Estimated by a model fitted to DFT

| Crystal | Symmetry | Case | Method | Remark | Result |
|---|---|---|---|---|---|
| Si | - | vanadium interstitial defect complexed with substitutional Fe | ML-hybrid DFT (HSE06) | shallow levels aren't counted | trap depth Ec − Et (2+/1+) 0.85 eV |
| monoclinic ZrO2 | P2_1/c | Sn substitutional on Zr complexed with an Al substitutional on Zr (Sn(Zr)–Al(Zr)) | surrogate hybrid DFT (HSE06) | - | complex binding energy for Fermi level at the host's own trapped hole's level (energy cost of separating the pair) 0.15 eV |